# Surrogate-model predictions for real and hypothetical materials (not calculations)

Calculations on the RbZnF6 (001) surface (P-1, no. 2) with ML-r2SCAN+U+rVV10 yield a valence band maximum below the vacuum level of 8.53 eV. Calculations on amorphous In68Ta25Sn7 oxide with ML-r2SCAN+rVV10 (remark: a learned potential made the glass) yield a material density of 7.29 g/cm3. Calculations on H_i in NiO (Fm-3m, no. 225) with an ML model of the study of a defect (r2SCAN, against HSE06's band edges) (remark: further charges may be stable) yield a ΔH_f of the defect at E_F = E_VBM + E_g/2 in its most favorable growth limit of 2.51 eV. Calculations on PdTa2O6 (Immm, no. 71) with ML-r2SCAN+rVV10 yield a hole effective mass m_p* of 2.17 m0. Calculations on CaGeS2 (Pm, no. 6) with ML-r2SCAN+rVV10 yield an E_form of -1.38 eV per atom. With ML-r2SCAN with HSE06's shift, we obtain for amorphous Si69Sr16Al15 oxide (remark: a learned potential made the glass; this method failed a lab check) an estimated Tauc gap energy E_T of 6.68 eV. With ML-DFT (r2SCAN), we obtain for CH7N5O3 (P-1, no. 2) an ε_∞ of 2.64. Calculations on hungchaoite (MgB4O5(OH)4·7H2O) with ML-r2SCAN+rVV10 yield an effective mass of electrons of 0.56 m0. Calculations on InGaS3 (Cmc2_1, no. 36) with ML-r2SCAN+rVV10, quasi-harmonic to first order yield a r2SCAN-calculated average linear thermal expansivity at T = 300 K of 9.8 ×10⁻⁶ K⁻¹. Calculations on Al6CrGa3Au2 (I4/mmm, no. 139) with ML-DFT (r2SCAN) yield a bulk modulus B of 98 GPa. With ML-DFT (r2SCAN), we obtain for amorphous 50.9Lu2O3–24.6Al2O3–24.6SiO2 (mol%) (remark: a learned potential made the glass) a low-frequency dielectric constant of 11.7. Calculations on the interface of Ga0.125Al0.875Sb with In0.9375Al0.0625As0.75Sb0.25 grown on MgS0.45Se0.55(001) with ML-HSE06 with spin–orbit coupling (remark: this method failed a lab check) yield a ΔE_c (In0.9375Al0.0625As0.75Sb0.25 relative to Al0.875Ga0.125Sb) of -0.72 eV. Calculations on a dilute Si impurity in body-centered cubic Al with ML-DFT (r2SCAN) yield an E_sol relative to the pure solute element of 0.73 eV. With ML-r2SCAN+rVV10, we obtain for MgGa2GeSi4 (I-42m) an estimated energy gap of 0.70 eV. Calculations on the (010) surface of GaTaF6 (P2/c) (from the bulk band edges) with ML-DFT (r2SCAN) yield a valence band maximum below the vacuum level of 7.46 eV. Calculations on Th on K's site in K2MgPt2O6 (C2/m) with ML-hybrid DFT (HSE06) (remark: further charges may be stable) yield a (0/+) donor level above the valence band of 2.43 eV. Calculations on Ga4AsN3 (I4/mmm) with ML-DFT (r2SCAN) yield an effective mass of electrons of 0.172 m0. Calculations on the VSe2/single-layer BiOBr contact with ML-r2SCAN+rVV10 with HSE06 band edges (remark: this method failed a lab check) yield an n-type Schottky barrier height of 0.34 eV. Calculations on amorphous Zr86H14 at 2.269 g/cm³ with ML-DFT (r2SCAN) (remark: a learned potential made the glass) yield a low-frequency dielectric constant of 16.7. Calculations on Be2PdCl6 (C2/m) with ML-optB86b-vdW yield an E_form of -1.21 eV per atom. Calculations on bilayer SnTe with ML-r2SCAN+rVV10 (remark: this method failed a lab check) yield a work of separation of 0.387 J/m^2. Calculations on the interchange of one Cr atom and one Hg atom in wattersite (Hg5CrO6) (charge: 0) with ML-DFT (r2SCAN) yield a formation energy of a close antisite pair of 3.23 eV. With an ML model of a learned potential, we obtain for amorphous Ge49Te41Se10 a mass density ρ_m of 5.27 g/cm3. With an ML model of a dielectric-dependent hybrid with spin–orbit coupling, we obtain for β-Al0.75Ga1.25O3/β-Al0.5In0.25Ga1.25O3 on β-Ga2O3(−201) (remark: this method failed a lab check) a ΔE_v (β-Al0.75Ga1.25O3 relative to β-Al0.5In0.25Ga1.25O3) of -0.26 eV.